Estimates for ideal, clean interfaces

With estimated r²SCAN+rVV10, we obtain for a film of LaRu2(100) (Fd-3m) on Nb3Sn(110) (Pm-3n) a work of separation of 4.53 J m-2.
With estimated r²SCAN+rVV10, we obtain for a film of Co(111) (Fm-3m) on Sr(0001) (P63/mmc) a work of separation of 2.2 J m-2.
Calculations on a film of Al(111) (Fm-3m) on PdCoO2(01-15) (R-3m) with estimated r²SCAN+rVV10 yield a work of separation of 3.93 J m-2.
With estimated r²SCAN+rVV10, we obtain for P4/mmm PdHg(101) on Fm-3m TiN(100) a work of separation of 1.5 J m-2.
Calculations on R-3m PtCoO2(0001) on Fm-3m NaI(100) with estimated r²SCAN+rVV10 (remark: this method failed a lab check: work of separation) yield a work of separation of 1.36 J m-2.
Calculations on a film of NdTe(100) (Fm-3m) on PbBrF(001) (P4/nmm) with estimated r²SCAN+rVV10 (remark: this method failed a lab check: work of separation) yield a work of separation of 0.41 J m-2.
Calculations on RuAl(110) in contact with GeO2(101) (rutile type) with estimated r²SCAN+rVV10 (remark: this method failed a lab check: a work of adhesion's change between two substrates) yield a work of separation of 2.85 J m-2.
With estimated r²SCAN+rVV10, we obtain for a film of ZrO2(100) (P42/nmc) on Li3P(0001) (P63/mmc) a work of separation of 1.46 J m-2.